At the ML-r²SCAN level, amorphous Si63Zn20Ge17 oxide (remark: a learned potential made the glass) shows a static dielectric constant of 5.31.
According to ML-r²SCAN, SiSbTeS glass (atomic ratio Si:Sb:Te:S = 6:9:80:5) (remark: a learned potential made the glass) has a static dielectric constant of 32.7.
At the ML-r²SCAN level, amorphous Ge29Se49Te16S6 (remark: a learned potential made the glass) shows a static dielectric constant of 10.2.
According to ML-r²SCAN, Si–Al–B–O–N glass (21.5 at.% Si, 14.6 at.% Al, 4.5 at.% B, 35.1 at.% O and 24.4 at.% N) (remark: a learned potential made the glass) has a static dielectric constant of 7.07.